Surrogate-model predictions for possibly hypothetical materials

Within ML-r2SCAN+rVV10, Si26B5.5Al5.1O53.8N9.5 glass (remark: a learned potential made the glass) is found to have a density ρ of 2.34 g/cm^3.
Within ML-r2SCAN+rVV10, TiBiSe glass (atomic ratio Ti:Bi:Se = 74:9:17) (remark: a learned potential made the glass) is found to have a density ρ of 5.65 g/cm^3.
Ta19Mg9.3Hf5O66.7 glass was studied in ML-r2SCAN+rVV10 (remark: a learned potential made the glass), where its density ρ equals 7.33 g/cm^3.
amorphous Hf41Al29La22Ba8 oxide was studied in ML-r2SCAN+rVV10 (remark: a learned potential made the glass), where its density ρ equals 6.72 g/cm^3.